BaZn₂Si₂ (No. 63), neutral V_{Ba} defect, Ba-rich by ML-DFT-r2SCAN → formation energy of the unrelaxed defect 3.56 eV
Cu₂CdGeO₄ (No. 31) by ML-DFT-r2SCAN → max. e31,f (clamped film) 1.13 C m⁻²